Task: estimate the ML-DFT-HSE06 result for monoclinic PbTiF5 (C2/c).
Answer: α_e 9 Å³ per formula unit

Q: What does ML-r²SCAN+U and HSE06 give for rhombohedral AlSb3(PO4)6 (R3)?
A: The α_e is 37 Å³ per formula unit.